At the ML-DFT (r2SCAN) level, a Ni3Al contact on GaAs(001) shows an interface energy of 1.10 J m⁻².

At the ML-DFT (r2SCAN) level, a LaIr2 contact on CdSe(000-1) shows an interface energy of -0.33 J m⁻².